{"compound": "Na2GeS3", "space_group": "Cmc21", "method": "ML-r2SCAN meta-GGA", "enthalpy of formation [eV atom⁻¹]": -1.00}
{"compound": "orthorhombic Co2FeGe2", "space_group": "Pmma", "method": "ML-r2SCAN meta-GGA", "bulk resistivity at room temperature [uOhm cm]": 24.3}